Estimates, from a fitted model

For each compound: ML-estimated forbidden gap [electron-volts]; ML-estimated formation enthalpy [eV per atom]; ML-estimated Debye characteristic temperature [kelvins]; ML-estimated volume per atom [Å³]
Cd3As1.15P0.85: 0.18 -0.18 199 24.2
Co3TeO2(BO3)2: 3.1 -1.8 429 11.11
V1.8Ba0.2O3: 0.28 -2.6 577 10.49
Ga1.85Fe0.15O3: 4.0 -2.2 557 10.59
Na1.99Li0.01TiCu2Te4: 1.0 -0.67 171 26.2
La1.92Eu0.08O3: 5.2 -3.7 358 17.51
hexagonal Be0.2Zn0.8O (P63mc): 3.9 -2.1 492 10.81
Nd3WBr0.15Cl2.85O6: 3.6 -3.1 334 15.46
Pb0.8Sn0.2Cl2: 4.0 -1.2 149 26.4
Ba(ScS2)2: 2.4 -2.3 344 22.8
monoclinic Na4Mg(HfSe3)2 (C2): 1.7 -1.5 221 23.2
Cs2SnF6: 7.8 -3.0 174 19.76
La2CuAsS5: 1.9 -1.5 293 21.6
Mo0.69W0.31S0.2Se1.8: 1.6 -0.74 256 19.94
GeSe0.01O0.99: 2.2 -1.4 351 15.55
NaLa0.99Y0.01SiSe4: 2.9 -1.4 203 26.7
Eu2.3Mn0.7Ag2Ge2Se8: 2.0 -1.0 185 25.9
K4Mn2O5: 1.7 -1.9 345 16.21
B3Pb10Cl0.15Br2.85O13: 3.3 -1.6 176 19.22
TlBi3MoO9: 2.6 -1.4 242 14.91
GaRh4S8: 1.0 -0.62 373 16.53
Ca2CdS0.04Te0.96O6: 4.0 -2.3 440 12.72
C0.96Si0.04: 4.5 0.01 1790 6.47
YS0.7H1.4F0.2: 2.7 -1.7 442 14.04
Hg3As1.9Bi0.1S8: 2.1 -0.19 173 24.2
Co0.67O0.4S1.6: 1.4 -0.55 371 16.63
Li2SeO: 2.3 -1.5 345 14.40
Sr0.2Mg0.8GeN2: 3.8 -0.77 592 12.48
Na0.4Li0.6GaSe2O6: 5.2 -1.5 357 13.11
BiRhMoO6: 1.6 -1.5 345 12.72
Li5InSe4: 2.9 -1.2 273 21.0
SrGeI4O12: 4.2 -0.9 249 15.42